# Properties predicted by machine learning for real and hypothetical materials (not first-principles results)

crystal	functional	Schottky barrier Φn [eV]
Sn(100) on La-ended La2SiO5(010) (X1 oxyorthosilicate structure)	ML-r²SCAN+rVV10 with HSE06 band edges	2.42
film of In(101) on SnO2(110)	ML-r²SCAN+rVV10 with HSE06 band edges	-0.49
Ru(0001) on Ga2O3(100) (β-gallia structure)	ML-r²SCAN+rVV10 with HSE06 band edges	0.56
film of Sn(100) on CaF2(110)	ML-r²SCAN+rVV10 with HSE06 band edges	4.35